Machine-learning estimates, not calculations

At the surrogate HSE06 level, the complex formed by Sb at the In position and F at the P position in zinc-blende InP in F-43m (remark: shallow levels aren't counted) shows a double donor level (+2/+1) above Ev of 0.86 eV.
According to ML-estimated HSE06, the complex formed by In at the Hf position and C at the O position in polar orthorhombic HfO2 in Pca2_1 (remark: shallow levels aren't counted) has an acceptor level (0/-1) above Ev of 3.32 eV.
At the ML-predicted HSE06 level, the complex formed by Hf at the B position and a B-on-N antisite defect in cubic BN (remark: shallow levels aren't counted) shows an acceptor level (0/-1) above Ev of 2.97 eV.
At the estimated HSE06 level, the complex formed by a Cu interstitial defect and Be at the Zn position in wurtzite OZn in P6_3mc (remark: shallow levels aren't counted) shows a double donor level (+2/+1) above Ev of 1.05 eV.
At the ML-predicted HSE06 level, the complex formed by a Co interstitial defect and N at the O position in alpha-Al2O3 in R-3c (remark: shallow levels aren't counted) shows a triple donor level (+3/+2) above Ev of 0.49 eV.
According to ML-predicted HSE06, the complex formed by a Li interstitial defect and Ge at the Ga position in wurtzite GaN (remark: shallow levels aren't counted) has a transition level (+2/0) above Ev of 3.19 eV.
According to estimated HSE06, the complex formed by a vanadium interstitial defect and Lu at the Mo position in 2H-MoS2 (remark: shallow levels aren't counted) has a donor level (+1/0) above Ev of 1.17 eV.
At the estimated HSE06 level, the complex formed by Ti at the Zr position and Ag at the Zr position in monoclinic O2Zr (remark: shallow levels aren't counted) shows a double donor level (+2/+1) above Ev of 0.24 eV.
At the estimated HSE06 level, the complex formed by S at the O position and Mn at the Ga position in monoclinic Ga2O3 (remark: shallow levels aren't counted) shows a donor level (+1/0) above Ev of 1.71 eV.
At the ML-predicted HSE06 level, the complex formed by a Be interstitial defect and Au on a lattice site in diamond cubic Si (remark: shallow levels aren't counted) shows an acceptor level (0/-1) above Ev of 0.78 eV.
According to ML-predicted HSE06, the complex formed by Sr at the Al position and O at the N position in wurtzite AlN in P6_3mc (remark: shallow levels aren't counted) has a double donor level (+2/+1) above Ev of 0.19 eV.
At the surrogate HSE06 level, the complex formed by a native O interstitial and S at the O position in bixbyite In2O3 in Ia-3 (remark: shallow levels aren't counted) shows a transition level (+5/+2) above Ev of 0.91 eV.
According to surrogate HSE06, the complex formed by a vanadium interstitial defect and a H interstitial defect in rutile GeO2 (remark: shallow levels aren't counted) has a double donor level (+2/+1) above Ev of 3.05 eV.
At the surrogate HSE06 level, the complex formed by Se at the N position and Mg at the Si position in beta-N4Si3 in P6_3/m (remark: shallow levels aren't counted) shows a donor level (+1/0) above Ev of 0.69 eV.
According to surrogate HSE06, the complex formed by Si on a lattice site and Ag on a lattice site in diamond (C) (remark: shallow levels aren't counted) has a donor level (+1/0) above Ev of 1.11 eV.
At the ML-predicted HSE06 level, the complex formed by a Fe interstitial defect and Br at the Te position in zinc-blende CdTe in F-43m (remark: shallow levels aren't counted) shows a double donor level (+2/+1) above Ev of 0.59 eV.
At the estimated HSE06 level, Fe on Y's site next to In on Y's site in cubic Y2O3 in Ia-3 (remark: shallow levels aren't counted) shows a double donor level (+2/+1) above Ev of 0.57 eV.
According to surrogate HSE06, Be on Zn's site next to interstitial N in zinc-blende ZnSe in F-43m (remark: shallow levels aren't counted) has a donor level (+1/0) above Ev of 0.58 eV.
At the ML-estimated HSE06 level, the complex formed by a N interstitial defect and a Ga-on-Sb antisite defect in zinc-blende GaSb in F-43m (remark: shallow levels aren't counted) shows a donor level (+1/0) above Ev of 0.12 eV.
According to ML-HSE06, Bi on C's site next to Mg on Si's site in 4H-SiC in P63mc (remark: shallow levels aren't counted) has an acceptor level (0/-1) above Ev of 1.57 eV.
According to ML-HSE06, Be on Zr's site next to Ta on Hf's site in HfZrO4 in Pc (an ordered alloy) (remark: shallow levels aren't counted) has a triple acceptor level (-2/-3) above Ev of 5.27 eV.
According to ML-estimated HSE06, the complex formed by a Li interstitial defect and a missing O atom in α-quartz O2Si in P3_221 (remark: shallow levels aren't counted) has a donor level (+1/0) above Ev of 5.91 eV.
According to estimated HSE06, the complex formed by Na at the In position and K at the Zn position in monoclinic GaInO4Zn in P2/m (ordered alloy) (remark: shallow levels aren't counted) has an acceptor level (0/-1) above Ev of 0.88 eV.
According to ML-predicted HSE06, C on O's site next to Ti on Mg's site in MgO in Fm-3m (remark: shallow levels aren't counted) has a transition level (+4/+2) above Ev of 1.33 eV.